# ML-estimated thermal conductivity of TaHgO3 (space group P-1, No. 2): 1.1 W m⁻¹ K⁻¹